Surrogate-model predictions

{"compound": "wurtzite ZnO", "space_group": "P63mc", "system": "P on Zn's site next to Sn on Zn's site", "method": "ML-HSE", "binding energy (positive if they attract) (P_Zn(+3) + Sn_Zn(+2) → P_Zn–Sn_Zn(+5)) [eV]": -2.17}
{"compound": "rhombohedral LaAlO3", "space_group": "#167", "system": "pair made of La-site Si and La-site Sc", "method": "estimated HSE", "binding energy (positive if they attract) (Sc_La(0) + Si_La(+2) → Sc_La–Si_La(+2)) [eV]": 0.27}
{"compound": "cubic InP", "space_group": "#216", "system": "pair made of the N interstitial and In-site Li", "method": "surrogate HSE", "remark": "shallow levels aren't counted", "transition level above valence band (+1/0) [eV]": 0.28}
{"compound": "bulk 2H-WS2", "space_group": "#194", "system": "Cr_i diffusion, charge state +3", "method": "ML-predicted HSE", "migration barrier [eV]": 1.24}
{"compound": "SiC", "space_group": "F-43m", "system": "Cl migration by the interstitial mechanism, 3C, charge +3", "method": "ML-estimated HSE", "migration barrier [eV]": 2.68}
{"compound": "zinc-blende BAs", "system": "pair made of the H interstitial and As-site S", "method": "estimated HSE", "binding energy (positive if they attract) (between neutral defects) [eV]": 2.29}
{"compound": "diamond-cubic Si", "space_group": "#227", "system": "Zr_i diffusion, charge state 0", "method": "ML-predicted HSE", "migration barrier [eV]": 2.31}
{"compound": "wurtzite GaN", "space_group": "#186", "system": "pair made of Ga-site Ti and Ga-site Mn", "method": "surrogate HSE", "remark": "shallow levels aren't counted", "transition level above valence band (+2/+1) [eV]": 0.38}